Properties predicted by machine learning (not calculations)

formula & theory & remark & ideal work of separation [J m⁻²] \\
\hline
2L-Fe₂Se₅ (SG 15) & ML-r2SCAN+rVV10 & this method failed a lab check & 0.417 \\
Cd(OH)₂ homobilayer & ML-r2SCAN+rVV10 & this method failed a lab check & 0.549 \\
bilayer Cu2Te2O7F2 & ML-r2SCAN+rVV10 & this method failed a lab check & 0.575 \\
FeCoTe₄ homobilayer & ML-r2SCAN+rVV10 & this method failed a lab check & 0.566 \\
TcO₃F homobilayer & ML-r2SCAN+rVV10 & this method failed a lab check & 0.277 \\
bilayer VTe2 & ML-r2SCAN+rVV10 & this method failed a lab check & 0.361 \\
HfSePd homobilayer & ML-r2SCAN+rVV10 & this method failed a lab check & 0.435 \\
Sb₃Se₄ homobilayer & ML-r2SCAN+rVV10 & this method failed a lab check & 0.335 \\
Nb₂AgS₄ homobilayer & ML-r2SCAN+rVV10 & this method failed a lab check & 0.406 \\
MgCl₂ homobilayer & ML-r2SCAN+rVV10 & this method failed a lab check & 0.168 \\
HfNI homobilayer & ML-r2SCAN+rVV10 & this method failed a lab check & 0.277 \\
bilayer CuI2 & ML-r2SCAN+rVV10 & this method failed a lab check & 0.241 \\
Nb₂AgSe₄ homobilayer & ML-r2SCAN+rVV10 & this method failed a lab check & 0.413 \\
NiI₂ homobilayer & ML-r2SCAN+rVV10 & this method failed a lab check & 0.228 \\
bilayer Ni(OH)2 & ML-r2SCAN+rVV10 & this method failed a lab check & 0.643 \\
bilayer TaTcTe4 & ML-r2SCAN+rVV10 & this method failed a lab check & 0.346 \\
2L-As₂S₃ (SG 2) & ML-r2SCAN+rVV10 & this method failed a lab check & 0.261 \\
2L-WS₂ (SG 160) & ML-r2SCAN+rVV10 & this method failed a lab check & 0.344 \\
bilayer LiReO2F4 & ML-r2SCAN+rVV10 & this method failed a lab check & 0.296 \\
Ir₃S₄ homobilayer & ML-r2SCAN+rVV10 & this method failed a lab check & 0.493 \\
ZrTe₂ homobilayer & ML-r2SCAN+rVV10 & this method failed a lab check & 0.323 \\
TaNiSe₂ homobilayer & ML-r2SCAN+rVV10 & this method failed a lab check & 0.364 \\
TaS₂Cl₂ homobilayer & ML-r2SCAN+rVV10 & this method failed a lab check & 0.228 \\
bilayer Hf2AsTe2 & ML-r2SCAN+rVV10 & this method failed a lab check & 0.352 \\